ML estimates (not first-principles results):

1. ZnSe$_{0.625}$S$_{0.375}$/Sn$_{0.125}$Si$_{0.875}$ interface, strained to Si (001): ML-HSE06+SOC (remark: this method failed a lab check) conduction band offset (Si$_{0.875}$Sn$_{0.125}$ relative to ZnS$_{0.375}$Se$_{0.625}$) -0.3 eV
2. P$_4$H$_8$Li$_2$N$_8$O$_{10}$ (space group #2): ML-r2SCAN+rVV10 hole mass 13 m0
3. Pm$\bar{3}$n Mo$_3$Ge(100)/Cmc2$_1$ disilicon dinitride oxide (110): ML-r2SCAN+rVV10 with HSE06 band edges (remark: this method failed a lab check) electron barrier height 3.7 eV
4. scandium phosphate (100)–gallium(010) interface: ML-r2SCAN+rVV10 with HSE06 band edges electron barrier height 2.0 eV
5. NiThS2 (space group P21/c), (010) surface: ML-DFT-r2SCAN VBM depth below vacuum 4.4 eV
6. molybdenum monocarbide (10$\bar{1}$1)–silver(111) interface: ML-r2SCAN+rVV10 (remark: this method failed a lab check) reversible work per unit area to separate the interface into two free surfaces 2.3 J/m²
7. amorphous 87GeO$_2$-13Al$_2$O$_3$ (mol%): ML-r2SCAN with HSE06's shift (remark: a learned potential made the glass; this method failed a lab check) estimated Tauc gap 4.6 eV
8. yttrium disilicate (111)–indium(101) interface: ML-r2SCAN+rVV10 with HSE06 band edges electron barrier height 2.3 eV
9. Ni$_3$NbP$_5$ (space group #11): ML-r2SCAN+rVV10 estimated energy band gap 0.0 eV
10. GaCu$_2$Pa (space group #194): ML-DFT-r2SCAN modulus of elasticity in shear 51 GPa
11. a-Si$_{0.62}$Y$_{0.38}$O$_{1.362}$N$_{0.299}$: ML-r2SCAN+rVV10 (remark: a learned potential made the glass) elastic modulus (E) 105 GPa
12. BiCaBaSbO$_6$ (space group #16): ML-DFT-r2SCAN low-frequency dielectric constant 26
13. a-Si$_{22}$Te$_{22}$S$_{33}$Sb$_{23}$: ML-r2SCAN+rVV10 (remark: a learned potential made the glass) ρ 3.8 g cm⁻³
14. Mo$_2$MnTiBaO$_{11}$ (space group #2): ML-DFT-HSE06 high-frequency dielectric constant 4.2
15. P6$_3$mc aluminum nitride (10$\bar{1}$0) on a P6$_3$/mmc InGaO$_3$(10$\bar{1}$2) substrate: ML-r2SCAN+rVV10 (remark: this method failed a lab check) work per unit area to separate the interface into two free surfaces 2.8 J/m²
16. layered hexagonal MoMgN$_2$, Ge incorporated on the Mg sublattice: ML-DD-RSH-CAM (remark: further charges may be stable) ε(0/−) − E$_v$ 1.0 eV